Crystal, Symmetry, Functional, Predicted electronic band gap [eV]
VCrCoSi, "F-43m, No. 216", ML-HSE06, 0.56
Pb2CoTeO6, "R-3, No. 148", ML-HSE06, 3.34
Ba18Ti5WO36, "Cm, No. 8", ML-HSE06, 3.73
GaH7C6IO, "P21/c, No. 14", ML-HSE06, 3.76
Y2MnInO6, P-1, ML-HSE06, 2.98
CdZn3Se4, P-43m, ML-HSE06, 2.10
ScIrS, "Pnma, No. 62", ML-HSE06, 0.00
Sr2AlTaO6, "P4mm, No. 99", ML-HSE06, 4.36